Machine-learning estimates, not calculations

## film of cubic TiW(110) [bcc (110)] on C15 YRh$_{2}$(111)
ML-predicted r²SCAN+rVV10 results
work of separation: 3.64 J m⁻²

## P4/nmm LaSF(001) on R-3m RbTmS2(0001)
ML-predicted r²SCAN+rVV10 results
work of separation: 0.22 J m⁻²

## Pm-3m YMg(110) on Fm-3m YH2(111)
ML-predicted r²SCAN+rVV10 results
work of separation: 1.48 J m⁻²

## film of cubic SrHg(100) on antiperovskite Na$_{3}$OCl(100)
ML-predicted r²SCAN+rVV10 results
remark: this method failed a lab check: work of separation
work of separation: 0.9 J m⁻²

## film of cubic YH$_{2}$(110) on monoclinic BiVO$_{4}$(010)
ML-predicted r²SCAN+rVV10 results
remark: this method failed a lab check: work of separation
work of separation: 2 J m⁻²

## Be(0001) bonded to rutile-structured GeO$_{2}$(101)
ML-predicted r²SCAN+rVV10 results
remark: this method failed a lab check: a work of adhesion's change between two substrates
work of separation: 2.33 J m⁻²

## Pnma Ni2Ge(101) on Cmcm YSi(010)
ML-predicted r²SCAN+rVV10 results
work of separation: 2.88 J m⁻²

## film of C15 YPt$_{2}$(110) on tetragonal CoPt(101)
ML-predicted r²SCAN+rVV10 results
work of separation: 3.2 J m⁻²

## Pm-3m Sc3InN(111) on P21/m MoTe2(001)
ML-predicted r²SCAN+rVV10 results
work of separation: 1.37 J m⁻²

## film of rock-salt HoAs(100) on hexagonal Al$_{5}$C$_{3}$N(0001)
ML-predicted r²SCAN+rVV10 results
remark: this method failed a lab check: work of separation
work of separation: 0.76 J m⁻²

## film of trigonal Sc$_{2}$C(0001) on Heusler Co$_{2}$FeSi(110)
ML-predicted r²SCAN+rVV10 results
work of separation: 3.73 J m⁻²

## film of hexagonal ScB$_{2}$(10$\bar{1}$1) on tetragonal Si$_{3}$Ge(112) [diamond structure (110)]
ML-predicted r²SCAN+rVV10 results
remark: this method failed a lab check: work of separation
work of separation: 2.5 J m⁻²

## P-6m2 NbN(10-10) on Pbam PbZrO3(011)
ML-predicted r²SCAN+rVV10 results
remark: this method failed a lab check: work of separation
work of separation: 1.02 J m⁻²

## film of orthorhombic BaAg$_{2}$(011) on cubic ScNiBi(110)
ML-predicted r²SCAN+rVV10 results
remark: this method failed a lab check: work of separation
work of separation: 1.44 J m⁻²

## film of tetragonal MnAl(201) on monoclinic Ga$_{2}$Se$_{3}$(010)
ML-predicted r²SCAN+rVV10 results
remark: this method failed a lab check: work of separation
work of separation: 1.43 J m⁻²

## I-42d AgInSe2(103) on P63/mmc LiO(0001)
ML-predicted r²SCAN+rVV10 results
work of separation: 0.5 J m⁻²

## film of cubic BaS(100) on orthorhombic RuAs$_{2}$(101)
ML-predicted r²SCAN+rVV10 results
work of separation: 0.78 J m⁻²

## film of orthorhombic FeB(110) on tetragonal Sn(110)
ML-predicted r²SCAN+rVV10 results
work of separation: 1.75 J m⁻²

## film of tetragonal NbPd$_{3}$(001) on cubic Yb(110)
ML-predicted r²SCAN+rVV10 results
work of separation: 2.56 J m⁻²

## Fm-3m Co(111) on Immm CsS(010)
ML-predicted r²SCAN+rVV10 results
remark: this method failed a lab check: work of separation
work of separation: 1.05 J m⁻²

## Fm-3m RbI(100) on P-3m1 SnS2(0001)
ML-predicted r²SCAN+rVV10 results
work of separation: 0.19 J m⁻²

## Tl(0001) on CoSi(110) (FeSi structure)
ML-predicted r²SCAN+rVV10 results
remark: this method has passed no lab check, and failed one on pairs that react
work of separation: 1.31 J m⁻²

## film of cubic ScAl$_{3}$(100) on hexagonal LaCu$_{2}$(10$\bar{1}$1)
ML-predicted r²SCAN+rVV10 results
work of separation: 2.55 J m⁻²

## Immm LiC(011) on Pbam Ca2SnO4(010)
ML-predicted r²SCAN+rVV10 results
work of separation: 1.47 J m⁻²